Rough figures, taken from calculations and perturbed at random

ordered crystalline indium gallium zinc oxide, bromine diffusing interstitially, -1 charge state / approximate r²SCAN (remark: r2SCAN's barrier changed by -0.40 eV from the smaller supercell to the larger, so it may not be converged in the cell's size; In r2SCAN another form that isn't compact lies up to 0.2 eV below the one that the barrier counts from) / migration barrier E_m in the [0 1 0] direction: 0.79 eV
bixbyite diindium trioxide, diffusion of indium-site tin via indium vacancies, -2 charge state / approximate r²SCAN / 3D migration barrier: 2.71 eV